| compound | theory | remark | unrelaxed work of separation [J/m²] |
|---|---|---|---|
| crystalline AlOs/a-HfO₂ gate stack | ML-r2SCAN | a learned potential made the glass | 2.73 |
| crystalline HfZrN₂/a-HfSiO₄ gate stack | ML-r2SCAN | a learned potential made the glass | 0.87 |
| Y3Co on amorphous Al2O3 | ML-r2SCAN | a learned potential made the glass | 3.55 |
| SrCd on amorphous Al2O3 | ML-r2SCAN | a learned potential made the glass | 2.10 |